Estimated by a model fitted to DFT

| crystal | functional | work of separation per unit area [J m⁻²] |
|---|---|---|
| NdSe(100) on a Ti(10-11) substrate | surrogate r2SCAN+rVV10 | 2.08 |
| LaRh(001) on a CoAl(100) substrate | surrogate r2SCAN+rVV10 | 3.76 |